Estimated by a model fitted to DFT

Formula  Space group  Case  Functional  Remark  Result
monoclinic IGZO  P2/m  zirconium at the indium position next to magnesium at the gallium position, an ordered alloy  ML-predicted HSE06  -  binding energy (positive if they attract) (Fermi level at the conduction band's bottom) 0.4 eV
ZrSiO4  I41/amd  Fe migration by the interstitial mechanism, zircon-type, charge +2  ML-estimated r2SCAN  -  migration barrier 0.61 eV
tetragonal hafnium orthosilicate  I41/amd  phosphorus at the oxygen position next to indium at the silicon position  surrogate HSE06  shallow levels aren't counted  transition level above valence band (+4/+2) 2.17 eV
monoclinic gallium(III) oxide  -  oxygen vacancy defect next to strontium at the gallium position  ML-predicted HSE06  shallow levels aren't counted  transition level above valence band (+1/-1) 3.37 eV
diamond cubic Si  Fd-3m  As on Si's site next to interstitial Cr  ML-predicted HSE06  -  binding energy (positive if they attract) (As_Si(+1) + Cr_i(+1) → As_Si–Cr_i(+2)) -0.41 eV
HfZrO4  Pc  Na on Zr's site next to W on Hf's site, an ordered alloy  estimated HSE06  -  binding energy (positive if they attract) (Na_Zr(-3) + W_Hf(-1) → Na_Zr–W_Hf(-4)) -0.25 eV
bixbyite indium(III) oxide  -  palladium hopping between interstitial positions, charge state 0  surrogate r2SCAN  -  migration barrier 0.73 eV
CaF2  Fm-3m  Na on Ca's site next to P on F's site  ML-estimated HSE06  -  binding energy (positive if they attract) (between neutral defects) 3.76 eV
alpha-quartz silicon dioxide  P3221  chromium interstitial next to niobium at the silicon position  ML-HSE06  shallow levels aren't counted  transition level above valence band (+3/+2) 1.57 eV
4H-silicon carbide  P63mc  lithium at the silicon position next to a carbon-on-silicon antisite defect  ML-HSE06  -  binding energy (positive if they attract) (between neutral defects) 0.6 eV
C  Fd-3m  Be on C's site next to interstitial Co  ML-predicted HSE06  shallow levels aren't counted  transition level above valence band (+1/0) 0.73 eV
aluminum arsenide  -  phosphorus hopping between interstitial positions, charge state +3  ML-estimated r2SCAN  -  migration barrier 1.3 eV